* a-Si0.59Ta0.25Mg0.16O1.96: ML-r2SCAN meta-GGA (remark: a learned potential made the glass) formation energy -2.92 eV/atom